According to ML-r²SCAN, the (01-18) surface plane of Mg<sub>9</sub>La<sub>5</sub> (space group R-3m) has a work function of 3.22 eV. According to ML-r²SCAN, the (0001) surface plane of Mn<sub>3</sub>Ac (space group R-3m) has a work function of 2.48 eV.